Ge12H18RaN8O10 (space group C2) was studied in ML-r2SCAN+rVV10, where its compression modulus equals 28.0 GPa.
Within ML-r2SCAN+rVV10 with HSE06 band edges, Cmcm CaAg(010) on P21 Te2O5(100) (remark: this method failed a lab check) is found to have a φBn of 0.44 eV.